Surrogate-model predictions

Crystal & Method & Remark & Interfacial work of separation [J/m²] \\
\hline
NbN(110) with a CoAl(110) overlayer & estimated r2SCAN+rVV10 & this method has passed no lab check, and failed one on pairs that react & 3.3 \\